Properties predicted by machine learning for known or invented materials (not first-principles results)

formula & space group & case & theory & remark & result \\
\hline
amorphous iron-tantalum-boron (56 at.% Fe, 10 at.% Ta and 34 at.% B) & - & - & ML-r2SCAN & a learned potential made the glass & formation energy -0.1 eV/atom \\
Ba7B4S13 & C2/c & (11-1) surface & ML-r2SCAN & - & ionization energy 4.7 eV \\
Ge$_{3}$Te$_{4}$ & R$\bar{3}$m & neutral $\mathrm{V_{Te}}$, Te-rich regime & ML-r2SCAN+D4 & - & defect formation energy 0.8 eV \\
Tb$_{7}$TaH$_{14}$O$_{16}$F$_{7}$ & Cc & - & ML-r2SCAN+rVV10 & without LO-TO splitting & top optical phonon 3714 cm-1 \\
HfCoO$_{3}$ & Cmcm & (011) face & ML-r2SCAN & - & adsorption energy of CH3 by r2SCAN 0.7 eV \\
VInIr$_{18}$RhO$_{8}$ & Cmcm & - & ML-r2SCAN & - & estimated band gap 0.0 eV \\
Na2Ce3Th3Ta2S22 & Cc & (100) surface & ML-r2SCAN+rVV10 & - & ionization energy 5.2 eV \\
MgCdSn$_{2}$P$_{4}$ & I$\bar{4}$ & - & ML-r2SCAN & - & shear modulus 30 GPa \\
BaAc8Ir4 & C2/m & (31-1) surface & ML-r2SCAN & - & surface energy 0.5 J/m2 \\
TlVO(SO$_{4}$)$_{2}$ & P2$_{1}$2$_{1}$2$_{1}$ & $\mathrm{C_{O}}$ & ML-r2SCAN with HSE06 band edges & further charges may be stable & transition level above valence band (+1/0) 1.9 eV \\
Ta4NbRu3 & Pmmm & - & ML-r2SCAN & - & bulk modulus 254 GPa \\
Pd$_{8}$CuBi$_{2}$ & C2/m & - & ML-r2SCAN & - & plasma frequency 4.0 eV \\
PtAl$_{6}$N$_{4}$ & I4/mmm & - & ML-r2SCAN & - & phonon-limited resistivity at 300 K 16 μΩ cm \\
Ba$_{0.5}$Pb$_{0.5}$HfO$_{3}$–SrZr$_{0.75}$Ge$_{0.25}$O$_{3}$ heterointerface, (001) orientation, at the in-plane lattice constant of Ba$_{0.5}$Sr$_{0.5}$Zr$_{0.75}$Hf$_{0.25}$O$_{3}$ & - & - & an ML model of a dielectric-dependent hybrid + SOC & this method failed a lab check & hole barrier from the first layer into the second 0.7 eV \\
C$_{12}$H$_{16}$Cl$_{2}$N$_{2}$O & P$\bar{1}$ & - & ML-r2SCANh & - & static permittivity 4.1 \\
Ti2Al4Ag3Pt3 & P-3m1 & - & ML-r2SCAN & - & bulk modulus 145 GPa \\
In$_{0.25}$Ga$_{0.75}$As$_{0.3125}$Sb$_{0.6875}$–In$_{0.875}$Ga$_{0.125}$As heterointerface, (001) orientation, at the in-plane lattice constant of GaSb & - & - & ML-HSE06 + SOC & this method failed a lab check & electron barrier from the first layer into the second -0.5 eV \\
copper niobium sulfide & P$\bar{4}$3m & - & ML-r2SCAN & - & mean electron mass 1.3 m_e \\
Ta16W11Os5 & Im-3m & Os and Ta on each other's sites, charge: 0 & ML-r2SCAN & - & energy to exchange two nearby atoms 1.1 eV \\
indium(III) telluride & Cc & $\mathrm{In_{i}}$ & ML-r2SCAN+rVV10 with HSE06 band edges & further charges may be stable & transition level above valence band (0/-1) 1.3 eV \\
Ca$_{2}$BiVO$_{6}$ & Cmc2$_{1}$ & $\mathrm{La_{Ca}}$ & ML-r2SCAN with HSE06 band edges & further charges may be stable & transition level above valence band (+1/0) 3.0 eV \\
Co(0001) on a MnP-type NiGe(011) substrate & - & - & ML-r2SCAN+rVV10 & this method failed a lab check & work of separation 2.9 J/m² \\
ScS$_{2}$ & C2/m & $\mathrm{Hf_{i}}$ & an ML model of the study of a defect (r2SCAN, against HSE06's band edges) & further charges may be stable & defect's formation energy in mid-gap, under the growth that favours it 2.8 eV \\
tristrontium tungstate & R$\bar{3}$ & $\mathrm{C_{O}}$, growth conditions giving the lowest defect formation energy & ML-r2SCAN with HSE06 band edges & further charges may be stable & formation energy with Fermi level in mid gap 3.3 eV \\
Cu$_{2}$ZrPd & Fm$\bar{3}$m & - & ML-r2SCAN & - & plasma frequency 4.6 eV \\
Mo & Im-3m & dilute Pd solute & ML-r2SCAN & - & heat of solution from its element 1.0 eV \\
Ba$_{6}$RhN$_{2}$ & C2/m & Rh–Ba antisite pair, charge: 0 & ML-r2SCAN & - & energy to exchange two nearby atoms 3.5 eV \\
CuCdAlS$_{3}$ & I$\bar{4}$2d & (110) face & ML-r2SCAN+rVV10 & - & ionization energy 5.6 eV \\
Sc$_{2}$YC$_{3}$ & C2/m & - & ML-r2SCAN & - & shear modulus 78 GPa \\
Sn$_{4}$GeWO$_{10}$ & C2/m & - & ML-HSE06 & - & estimated band gap 2.2 eV \\
Y2Zr12N13 & Pn-3m & - & ML-r2SCAN & - & phonon-limited resistivity at 300 K 23 μΩ cm \\
LaYNi4Sn2 & P-6m2 & - & ML-r2SCAN & - & bulk modulus 96 GPa \\